Properties predicted by machine learning for known or invented materials (not simulated directly).

With ML-r2SCAN+rVV10, we obtain for Ba4Se3S (I4/mmm) a predicted band gap of 2.37 eV.

Calculations on rhombohedral Ba6Y9NbAl12Ge2 (R3m) with ML-DFT-r2SCAN yield a predicted band gap of 0.00 eV.